# Predictions of a model fitted to DFT for possibly hypothetical materials (not first-principles results)

compound & symmetry & system & functional & remark & result \\
\hline
CdAl4P4Se & R3m & at 300 K & ML-r2SCAN+rVV10 & - & lattice thermal conductivity κ$_{l}$ in the absence of isotopic disorder 16.1 W/(m K) \\
AgCrHfS$_{4}$ & I2$_{1}$2$_{1}$2$_{1}$, No. 24 & - & ML-r2SCAN & without LO-TO splitting & top zone-centre optical mode 373 1/cm \\
TiN(001) on CaO(110) (rock salt structure) & - & - & ML-r2SCAN+rVV10 & this method failed a lab check & work of interfacial separation per unit area 1.27 J/m² \\
1L Bi$_{2}$Te$_{3}$ supported on Hf(10$\bar{1}$0) & - & - & ML-r2SCAN+rVV10 & - & energy per unit area to separate the interface into unrelaxed slabs 3.95 J/m² \\
a-Si$_{0.64}$Al$_{0.36}$O$_{1.46}$N$_{0.24}$ & - & - & an ML model of a learned potential & - & density ρ 2.53 g/cm^3 \\
Tc$_{3}$Ni gate electrode on SiO$_{2}$ & - & - & ML-r2SCAN & a learned potential made the glass & work per unit area to separate the interface without relaxation 1.10 J/m² \\
monolayer BiOI on W(100) & - & - & ML-r2SCAN+rVV10 & - & energy per unit area to separate the interface into unrelaxed slabs 1.19 J/m² \\
Ca$_{3}$SbP & Pmmn, No. 59 & - & ML-r2SCAN+rVV10 & - & electron effective mass 0.53 mₑ \\
Ca$_{6}$Lu$_{2}$Ge$_{3}$As$_{2}$O$_{20}$ & P$\bar{1}$, No. 2 & - & ML-r2SCAN & - & static dielectric constant 15.3 \\
cadmium indium selenide & P$\bar{4}$2m, No. 111 & - & ML-r2SCAN & - & directionally averaged lattice thermal conductivity κ$_{l}$ at 300 K for a monoisotopic composition (Peierls–Boltzmann equation, r2SCAN) 4.4 W/(m K) \\
tetragonal TaO$_{2}$(100)/hexagonal AlN(10$\bar{1}$0) & - & - & ML-r2SCAN+rVV10 with HSE06 band edges & this method failed a lab check & electron barrier height 2.53 eV \\
a-Te$_{51}$Ge$_{26}$S$_{12}$Ga$_{11}$ & - & - & ML-r2SCAN+D3 & a learned potential made the glass & ΔE$_{f}$ -0.10 eV per atom \\